Formula, Theory, Remark, Mean coordination of the cations
a-Si18.6Zr7.8B5.1P2.4O66.2, ML-r²SCAN+rVV10, a learned potential made the glass, 4.21
a-Si29.8Hf2P1.3O66.9, ML-r²SCAN+rVV10, a learned potential made the glass, 4.07
amorphous P71N19Zn10 oxide, ML-r²SCAN+rVV10, a learned potential made the glass, 4.15
a-P13.6Hf11.3Al7.4O67.7, ML-r²SCAN+rVV10, a learned potential made the glass, 4.82
a-Si18.3Zr9Hf6O66.7, ML-r²SCAN+rVV10, a learned potential made the glass, 4.86
a-Ta21.7Si4.2Ti3.9O70.3, ML-r²SCAN+rVV10, a learned potential made the glass, 5.32
a-Si22.6Mg8.4Ti3.3B2.2O63.5, ML-r²SCAN+rVV10, a learned potential made the glass, 4.18
a-Hf25Ti7.3Zr1O66.7, ML-r²SCAN+rVV10, a learned potential made the glass, 6.30